Machine-learning estimates, not calculations

Ta2N(0001)/Ti6O(0001) interface
functional: ML-predicted r2SCAN+rVV10
work of interfacial separation: 7.23 J/m2

Im-3m Mo(110) on Pnma Pd3B(110)
functional: ML-predicted r2SCAN+rVV10
work of interfacial separation: 4.22 J/m2